A fitted model's guesses for known or invented materials (not simulated directly).

Formula & Symmetry & Theory & Result \\
\hline
lithium indium sulfide & P4_2/mnm & ML-r²SCAN & average phonon frequency ⟨ω⟩ 223 cm⁻¹ \\
Mn3Sn2Se2 & R-3m & ML-r²SCAN & predicted Eg (with SOC) 0.00 eV \\